# Values estimated by a neural network for materials that may not exist

With ML-r2SCAN+rVV10, we obtain for B0.63Mg0.21Si0.16O1.475 glass (remark: a learned potential made the glass) a density of 2.19 g/cm³.